## tetragonal Ca₂GeSe₄ [P4̄]
ML-HSE06 results
predicted band gap: 2.58 eV

## monoclinic GaLaSb₂ [P2₁/m]
ML-r2SCAN+rVV10 results
shear modulus: 36.1 GPa

## K2Ni3Te4 [Fddd]
ML-r2SCAN+rVV10 results
mean lattice thermal conductivity with one isotope of each element at 300 K by the Boltzmann equation in r2SCAN: 0.84 W/(m K)

## As4S3 [P213], (100) surface
ML-r2SCAN+rVV10 results
ionization energy: 5.95 eV

## PoO2 [Pbca]
ML-DD-RSH-CAM with spin-orbit coupling results
predicted band gap: 3.16 eV

## ZnI2 [F222], Zn migration by the vacancy mechanism, charge: 2, path: the easiest
ML-r2SCAN on a learned potential's paths results
migration barrier: 0.70 eV

## lanthanum boron silicon oxide glass (B/(La+B+Si) = 0.28, Si/(La+B+Si) = 0.05)
ML-r2SCAN+rVV10 results
remark: a learned potential made the glass
density: 5.46 g/cm³

## Pm3̄m FeRh(110)/R3m GeTe(112̄0)
ML-r2SCAN+rVV10 results
remark: this method failed a lab check
work of separation: 2.10 J/m²

## rhombohedral Ir₃Ba₂O₈ [R3̄m]
ML-r2SCAN results
remark: without LO-TO splitting
highest zone-center phonon: 617 cm⁻¹

## orthorhombic MgBa₂As₂ [Cmc2₁], As-site Mo (MoAs)
ML-r2SCAN+rVV10 with HSE06 band edges results
remark: further charges may be stable
transition level above valence band (0/-1): 1.00 eV

## Sc3AcO7 [P-1]
ML-r2SCAN results
static dielectric constant: 20.4

## trigonal tricopper antimonide (Cu₃Sb) [P3̄], (101̄0) face
ML-r2SCAN results
work function: 4.54 eV

## monolayer WS2 on IrO2(110)
ML-r2SCAN+rVV10 results
unrelaxed work of separation: 0.55 J/m²

## a-S₀.₅₆Hf₀.₃₁Te₀.₁₃
ML-r2SCAN results
remark: a learned potential made the glass
static dielectric constant: 18.7

## BaZrO₃/Sr₀.₅Pb₀.₅HfO₃ interface, strained to BaSnO₃ (001)
an ML model of a dielectric-dependent hybrid+SOC results
remark: this method failed a lab check
electron barrier from the first layer into the second: 0.21 eV

## I4̄2d CdGeAs₂(100)/R3̄m TlBiS₂(0001)
ML-r2SCAN+rVV10 results
remark: this method failed a lab check
work of separation: 0.39 J/m²

## amorphous aluminum hafnium lanthanum oxynitride (Hf/(Al+Hf+La) = 0.45, La/(Al+Hf+La) = 0.07, N/(N+O) = 0.15)
ML-r2SCAN+rVV10 results
remark: a learned potential made the glass
formation energy: -3.18 eV/atom

## P42/mnm MoO2(001) on I4/mcm Cr5B3(001)
ML-r2SCAN+rVV10 results
remark: this method failed a lab check
work of separation: 4.58 J/m²

## monoclinic NiSb₂O₆Te [C2/c]
ML-HSE06 results
predicted band gap: 3.30 eV

## orthorhombic FeLuH₅ [Cmcm]
ML-r2SCAN results
electron effective mass: 1.16 electron masses

## amorphous Sr77B23 oxide
ML-r2SCAN+rVV10 results
remark: a learned potential made the glass
density: 4.21 g/cm³

## (101̄7) rhombohedral MoMn₇ surface [R3̄m]
ML-PBEsol results
work function: 4.66 eV

## YSc2Co6Sn3 [Cmmm]
ML-r2SCAN results
predicted band gap: 0.00 eV

## a-Al₀.₄₆Si₀.₄₁Mg₀.₁₃O₁.₆₄
ML-r2SCAN with HSE06's shift results
remark: a learned potential made the glass; this method failed a lab check
predicted Tauc gap: 6.03 eV

## tetragonal BeCu₂SiS₄ [I4̄2m], Si-site In (InSi)
ML-r2SCAN with HSE06 band edges results
remark: further charges may be stable
transition level above valence band (0/-1): 0.23 eV

## (113) tetragonal Bi₃Mg₄Rb surface [P4/mmm]
ML-r2SCAN results
surface energy: 0.35 J/m²

## hexagonal lithium disulfide (Li₂S₂) [P6₃/mmc], Li and S on each other's sites, charge: 0
ML-r2SCAN+rVV10 results
energy to exchange two nearby atoms: 3.26 eV

## trigonal W₃Ni₂CaRa₆O₁₈ [P3̄m1]
ML-HSE06 results
predicted band gap: 4.28 eV

## a-Sr₀.₆₃Ta₀.₃₇O₁.₅₆
ML-r2SCAN results
remark: a learned potential made the glass
static dielectric constant: 13.7

## crystalline Zr₃Mg on a-Al₂O₃, interfacial oxygen 4.5 nm⁻²
ML-r2SCAN results
remark: a learned potential made the glass; this method failed a lab check
effective work function: 3.48 eV

## triclinic Zn₆Al₃Sr₉As₁₃ [P1]
ML-r2SCAN and r2SCAN+rVV10 results
electronic permittivity: 9.5

## rhombohedral MnY₃Ca₃Se₈ [R3̄m]
ML-r2SCAN+rVV10 results
shear modulus: 36.2 GPa